Crystal, Method, Remark, Schottky barrier height for electrons [eV]
monolayer SnSe on As(0001), ML-r2SCAN+rVV10 with HSE06 band edges, this method failed a lab check, 1.03
IrTe₂/ML MoS₂ contact, ML-r2SCAN+rVV10 with HSE06 band edges, this method failed a lab check, 0.79
Cd (0001)/ML ZrNCl contact, ML-r2SCAN+rVV10 with HSE06 band edges, this method failed a lab check, 0.12
TaN (110)/ML GaS contact, ML-r2SCAN+rVV10 with HSE06 band edges, this method failed a lab check, 1.17
monolayer SnSe on Au(100), ML-r2SCAN+rVV10 with HSE06 band edges, this method failed a lab check, 0.85
IrO₂ (110)/ML ZrS₃ contact, ML-r2SCAN+rVV10 with HSE06 band edges, this method failed a lab check, 0.75
ZrSiS/ML ZrS₃ contact, ML-r2SCAN+rVV10 with HSE06 band edges, this method failed a lab check, 0.24
HfTe₂/ML WSSe (S side down) contact, ML-r2SCAN+rVV10 with HSE06 band edges, this method failed a lab check, 0.84
monolayer GaS on Co(10-10), ML-r2SCAN+rVV10 with HSE06 band edges, this method failed a lab check, 0.66
monolayer Bi2Se3 on Sb(0001), ML-r2SCAN+rVV10 with HSE06 band edges, this method failed a lab check, -0.72
Sc (0001)/ML PtSe₂ contact, ML-r2SCAN+rVV10 with HSE06 band edges, this method failed a lab check, 1.38
In (101)/ML PbI₂ contact, ML-r2SCAN+rVV10 with HSE06 band edges, this method failed a lab check, -0.26
As (011̄2)/ML MoSi₂N₄ contact, ML-r2SCAN+rVV10 with HSE06 band edges, this method failed a lab check, 0.78
CoSi₂ (111)/ML SnSe₂ contact, ML-r2SCAN+rVV10 with HSE06 band edges, this method failed a lab check, -0.02
Nb (100)/ML phosphorene contact, ML-r2SCAN+rVV10 with HSE06 band edges, this method failed a lab check, 0.90
monolayer MoSe2 on NiTe2, ML-r2SCAN+rVV10 with HSE06 band edges, this method failed a lab check, 0.80
Sb (011̄2)/ML PdS₂ contact, ML-r2SCAN+rVV10 with HSE06 band edges, this method failed a lab check, 0.48
Y (101̄0)/ML WSSe (S side down) contact, ML-r2SCAN+rVV10 with HSE06 band edges, this method failed a lab check, 0.76
IrO₂ (110)/ML HfS₂ contact, ML-r2SCAN+rVV10 with HSE06 band edges, this method failed a lab check, 0.98
Co (101̄0)/ML antimonene contact, ML-r2SCAN+rVV10 with HSE06 band edges, this method failed a lab check, 0.90
PdTe₂/ML PdS₂ contact, ML-r2SCAN+rVV10 with HSE06 band edges, this method failed a lab check, 0.73
Tl (0001)/ML SnSe contact, ML-r2SCAN+rVV10 with HSE06 band edges, this method failed a lab check, 0.46
monolayer BiOBr on Bi(01-12), ML-r2SCAN+rVV10 with HSE06 band edges, this method failed a lab check, -0.34
Al (110)/ML PdSe₂ contact, ML-r2SCAN+rVV10 with HSE06 band edges, this method failed a lab check, 0.87